Mo3Nb on amorphous Al2O3 by ML-r²SCAN (remark: a learned potential made the glass; this method failed a lab check) → effective work function 3.9 eV
GdBaNi4 (F-43m, no. 216) by ML-r²SCAN → bulk modulus 95 GPa
amorphous Ge16Te66Ga18 by ML-r²SCAN+rVV10 (remark: a learned potential made the glass) → Young's modulus 24 GPa
Y2ScBeB5 (C2, no. 5) by ML-LDA → predicted band gap 0.0 eV
V4SiSe4S4 (F-43m, no. 216) by ML-r²SCAN+U and PBEsol+U → electronic permittivity 11
MoTa4Te4 (I4/m, no. 87) by ML-r²SCAN → formation energy -0.3 eV/atom
ZnCl2(100) [Pna21]/PtS(101) [P42/mmc] interface by ML-r²SCAN+rVV10 with HSE06 band edges → valence offset (film less substrate) -2.3 eV
PrHg(111) [Pm-3m]/MgSb2O6(100) [P42/mnm] by ML-r²SCAN+rVV10 (remark: this method failed a lab check) → work of separation 3.5 J/m²
Mn4AlSi3 (Cmcm, no. 63), (130) face by ML-r²SCAN → work function 4.4 eV
CuZn3O4 (Pmn21, no. 31) by ML-evGW0 → predicted band gap 2.1 eV
amorphous Se0.55Sb0.22Te0.13Ge0.1 by ML-r²SCAN+rVV10 (remark: a learned potential made the glass) → density 5.0 g/cm³
MgAlPO (Pca21, no. 29) by ML-r²SCAN → hole mass 0.9 m_e